Surrogate-model predictions for real and hypothetical materials:

According to ML-r2SCAN+rVV10, the (110) surface of Ra2Ca9Bi4WO8 in P2 has a surface formation energy of 0.82 J/m². At the ML-r2SCAN+rVV10 level, amorphous Ti69H27O4 at 1.896 g/cm³ (remark: a learned potential made the glass) shows a modulus of elasticity in tension of 102 GPa. According to ML-hybrid DFT (HSE06), ordered Cd0.5Hg0.5SiAs2 in I-4 has an optical permittivity ε_opt of 12.2. At the ML-r2SCAN+rVV10 level, amorphous Al oxynitride with 26% N (remark: a learned potential made the glass) shows a gravimetric density of 3.11 g/cm³. According to ML-DFT (r2SCAN), the (001) surface of RbTaO3 in P-1 (from the bulk band edges) has an ionization energy of 4.25 eV. At the ML-r2SCAN+rVV10 level, amorphous Ta54Ca38Si8 oxide (remark: a learned potential made the glass) shows a gravimetric density of 6.03 g/cm³. According to ML-DFT (r2SCAN), an amorphous SiO2/HfO2 stack with an oxide layer whose cations are 75% dysprosium and 25% tin (remark: a learned potential made the glass; this method failed a lab check; the HfO2 is largely crystalline) has a threshold voltage shift ΔVth of -0.311 V. At the ML-DFT (r2SCAN) level, ZnSnTeSe6 in P4bm shows an ε_elec from r2SCAN of 8.9. At the ML-HSE06+SOC level, In0.875Ga0.125As0.125P0.875/Al0.4375Ga0.5625As on GaAs(001) (remark: this method failed a lab check) shows a conduction band discontinuity ΔEc (positive if higher in Al0.4375Ga0.5625As) of 0.57 eV. According to an ML model of a dielectric-dependent hybrid+SOC, the SrTi0.5Sn0.5O3–Sr0.5Ba0.5HfO3 heterointerface, (001) orientation, at the in-plane lattice constant of KNbO3 (remark: this method failed a lab check) has a conduction band discontinuity ΔEc (positive if higher in Ba0.5Sr0.5HfO3) of 0.67 eV. At the ML-r2SCAN+rVV10 level, 60Ta2O5–25Nb2O5–15Bi2O3 glass (mol%) (remark: a learned potential made the glass) shows a gravimetric density of 6.86 g/cm³. At the ML-r2SCAN+D3 level, Sb29Te71 glass (remark: a learned potential made the glass) shows a formation energy per atom (ΔEf) of 0.02 eV/atom. At the ML-r2SCAN+rVV10 level, the Td-WTe2/1L-PbI2 junction shows a rigid work of separation of 0.19 J/m². At the ML-DFT (r2SCAN) level, SrNb2SnN2O4(10-10) surface in P31m shows an ionization energy of 4.87 eV. At the ML-DFT (r2SCAN) level, TiMnRhPt in I-4m2 shows a bare plasma frequency ωpl of 3.85 eV. According to ML-DFT (r2SCAN), SrNi3AuB in P6/mmm has an estimated energy gap of 0.00 eV. At the ML-DFT (r2SCAN) level, MnIn2 in I4/mcm shows a bulk modulus K of 58 GPa. According to ML-hybrid DFT (HSE06), amorphous As96Ta4 oxide (remark: a learned potential made the glass) has an estimated bandgap energy with band tails included of 4.35 eV. According to ML-r2SCAN with HSE06 band edges, the MoNi4/ZnO(10-10) interface (remark: this method failed a lab check) has a ΦBn of 0.03 eV. According to ML-r2SCAN+rVV10, the As(0001)/1L-PtSe2 junction has a rigid work of separation of 0.29 J/m². According to ML-DFT (r2SCAN), TaN2 in Pcca has a shear modulus G of 139 GPa. According to ML-DFT (r2SCAN), RhSi(201) surface in P213 has a workfunction of 4.89 eV. At the ML-r2SCAN+rVV10 level, 54SnO2–29ZnO–17SiO2 glass (mol%) (remark: a learned potential made the glass) shows a formation energy per atom (E_form) of -1.92 eV/atom. At the ML-r2SCAN+rVV10 with HSE06 band edges level, Fe(110)/BeO(11−20) shows a ΦBn of 4.96 eV.